Surrogate-model predictions

crystal  symmetry  case  method  result
hexagonal La2O3  -  Cl interstitial carrying total charge +1  ML-predicted r2SCAN  activation energy for migration 1.13 eV
GeO2  P42/mnm  P migration by the interstitial mechanism, rutile, charge +1  estimated r2SCAN  energy barrier for diffusion (excluding formation) 1.69 eV
Ge  Fd-3m  +2 state of Pd on interstitial sites, diamond-cubic  surrogate r2SCAN  diffusion barrier 0.48 eV
SiGe  -  Al_i in the -1 charge state, ordered zinc-blende  ML-r2SCAN  migration barrier 1.12 eV
cuprite Cu2O  -  interstitial Pd atom with charge +1  surrogate r2SCAN  energy barrier for diffusion (excluding formation) 0.61 eV
BN  P63/mmc  +1 state of diffusing Ru interstitials, hexagonal  surrogate r2SCAN  activation energy for migration 0.56 eV
YOF  R-3m  As migration by the interstitial mechanism, rhombohedral, charge -1  estimated HSE06  migration barrier 1.16 eV
LiTaO3  -  W(i) carrying total charge +3, rhombohedral  estimated r2SCAN  hopping barrier for long-range diffusion 2.68 eV
Sc2O3  Ia-3  vacancy-assisted W on Sc sites (with V_Sc) carrying total charge 0, bixbyite  surrogate r2SCAN  kinetic barrier to long-range diffusion 3.49 eV
bulk 2H-WSe2  -  mobile interstitial Mo with charge +1  ML-predicted r2SCAN  long-range migration barrier 1.48 eV
TiO2  P42/mnm  mobile interstitial Al in the +1 charge state, rutile  surrogate r2SCAN  migration energy 1.22 eV
SnO  -  interstitially diffusing C [0], tetragonal  ML-estimated HSE06  kinetic barrier to long-range diffusion 1.34 eV
C  Fd-3m  Mg atom at an interstitial site carrying total charge 0, diamond-cubic  ML-predicted r2SCAN  hopping barrier for long-range diffusion 1.89 eV
SnO2  P42/mnm  interstitial Br atom carrying total charge +1, rutile  ML-predicted r2SCAN  long-range migration barrier 0.54 eV
SiC  P63mc  Ca migration by the vacancy mechanism, 4H, on C's site, paired with a vacancy of C, charge +2  surrogate r2SCAN  rate-limiting migration barrier 4.84 eV
Si  Fd-3m  palladium hopping via vacancies, diamond-cubic, on Si's site, paired with a vacancy of Si, charge 0  estimated r2SCAN  migration barrier 1.21 eV